EuB2O4 (Pccn)
functional: ML-GW (G₀W₀@r2SCAN)
estimated energy band gap: 3.0 eV

palladium(IV) oxide (PdO2) (No. 160), O–Pd antisite pair, charge: 0
functional: ML-r2SCAN+rVV10
swap energy ΔE_swap for two nearby atoms: 6.1 eV

Fm-3m nickel disilicide (110)/R3m barium titanate (11-20) stack
functional: ML-r2SCAN+rVV10
remark: this method failed a lab check
work of interfacial separation: 1.3 J/m2

R-3c In5Cl9(10-11) on Im-3m W(110)
functional: ML-r2SCAN+rVV10
remark: this method failed a lab check
work of interfacial separation: 1.5 J/m2

amorphous La–Zr–O–N (22.2 at.% La, 16.1 at.% Zr, 54.3 at.% O and 7.4 at.% N)
functional: ML-r2SCAN+rVV10
remark: a learned potential made the glass
volumetric mass density: 5.9 g/cm3

Ba3GdIrO6 (R-3c), (10-14) surface, from the bulk band edges
functional: ML-DFT-HSE06
ionization potential: 3.4 eV

AmBi2O3F3 (No. 3)
functional: ML-PBEsol+U
ε_∞: 4.8

BaTi0.5Ge0.5O3/Ba0.5Pb0.5Zr0.5Ge0.5O3 on GdScO3(001)
functional: an ML model of a dielectric-dependent hybrid with spin–orbit coupling
remark: this method failed a lab check
CBO (Ba0.5Pb0.5Zr0.5Ge0.5O3 − BaTi0.5Ge0.5O3): 0.5 eV